# Values estimated by a neural network for known or invented materials (not simulated directly)

We ran ML-DFT (r2SCAN) on a (331) slab of Sc-Os-Ir compound Sc2OsIr [Fm-3m] and found that its WF is 3.97 eV.
When a (0001) slab of Rh-Al compound Rh2Al3 [P-3m1] is calculated with ML-DFT (r2SCAN), the WF is 4.49 eV.
We ran ML-DFT (r2SCAN) on the (20-1) surface of Pt3In5As [C2] and found that its WF is 4.34 eV.
When a (10-10) slab of lithium indium germanide LiInGe2 [P6_3/mmc] is calculated with ML-DFT (r2SCAN), the WF is 3.72 eV.
When a (110) slab of calcium zirconium silicide Ca2ZrSi2 [P4/mbm] is calculated with ML-DFT (r2SCAN), the WF is 2.71 eV.
When a (100) slab of rubidium hafnium scandium nitride RbHf7Sc5N9 [P2_1/m] is calculated with ML-DFT (r2SCAN), the WF is 2.28 eV.
We ran ML-r2SCAN+rVV10 on the (010) surface of BiNb2Se4 [Imm2] and found that its WF is 4.58 eV.
We ran ML-DFT (r2SCAN) on a (221) slab of cobalt tin silicide Co7SnSi16 [Fm-3m] and found that its WF is 4.85 eV.
We ran ML-DFT (r2SCAN) on the (001) surface of Nb4SiC2 [Cmcm] and found that its WF is 3.76 eV.
We ran ML-DFT (r2SCAN) on a (10-13) slab of cobalt manganese telluride CoMnTe2 [P-3m1] and found that its WF is 4.62 eV.
We ran ML-r2SCAN+rVV10 on a (001) slab of Li-Ni-Cu compound LiNiCu3 [Cmcm] and found that its WF is 4.17 eV.
When the (112) surface of Hf2BeGaRh10 [P4/mmm] is calculated with ML-DFT (r2SCAN), the WF is 4.66 eV.
When a (10-12) slab of Sc-Cu-Ca compound ScCu2Ca [P6_3/mmc] is calculated with ML-DFT (r2SCAN), the WF is 3.06 eV.
We ran ML-DFT (r2SCAN) on a (001) slab of Al3In3Cu7BiRh2 [P4_2/nnm] and found that its WF is 4.30 eV.
We ran ML-DFT (r2SCAN) on a (001) slab of molybdenum vanadium arsenide MoVAs [Pnma] and found that its WF is 4.24 eV.
When a (120) slab of La2GaFe9Co3Cu2 [Pmmm] is calculated with ML-DFT (r2SCAN), the WF is 3.66 eV.
When a (010) slab of Ni-Pt-Zn compound NiPt5Zn2 [Pbam] is calculated with ML-DFT (r2SCAN), the WF is 4.90 eV.
When a (105) slab of La-Mg-Bi-Au compound La8Mg8BiAu [I4/mmm] is calculated with ML-r2SCAN+rVV10, the WF is 3.22 eV.
We ran ML-DFT (r2SCAN) on the (20-21) surface of Ca2BeGa3 [P6/mmm] and found that its WF is 3.43 eV.
We ran ML-DFT (r2SCAN) on the (10-11) surface of Pt3InSb [R-3m] and found that its WF is 4.63 eV.
We ran ML-DFT (r2SCAN) on a (113) slab of Hf-Cu-Al compound HfCu5Al [P4/mmm] and found that its WF is 4.35 eV.
We ran ML-DFT (r2SCAN) on a (210) slab of hafnium palladium carbide Hf3Pd2C [P4_132] and found that its WF is 3.74 eV.
We ran ML-DFT (r2SCAN) on the (100) surface of AlRu4Sb2As10 [C2/m] and found that its WF is 4.92 eV.
When a (111) slab of aluminum indium copper telluride Al2In2CuTe6 [P4/mmm] is calculated with ML-r2SCAN+rVV10, the WF is 4.70 eV.
We ran ML-DFT (r2SCAN) on the (10-14) surface of Ca2LaNi3Pt6 [R-3m] and found that its WF is 3.66 eV.
We ran ML-DFT (r2SCAN) on a (001) slab of Rh-V-Al compound Rh2VAl [I4/mmm] and found that its WF is 4.23 eV.
When the (0001) surface of Fe14CoAl [R3m] is calculated with ML-DFT (r2SCAN), the WF is 4.28 eV.
When the (121) surface of Pd4Pt [I4/m] is calculated with ML-DFT (r2SCAN), the WF is 5.30 eV.
We ran ML-DFT (r2SCAN) on a (10-2) slab of vanadium sulfide V3S [C2/c] and found that its WF is 3.80 eV.
We ran ML-r2SCAN+rVV10 on the (103) surface of Y2BiO2 [I4/mmm] and found that its WF is 3.60 eV.
We ran ML-DFT (r2SCAN) on a (331) slab of Li-Sc-Ag compound Li2ScAg [Fm-3m] and found that its WF is 3.12 eV.
When a (221) slab of Fe-Sc compound FeSc3 [Pm-3m] is calculated with ML-DFT (r2SCAN), the WF is 3.18 eV.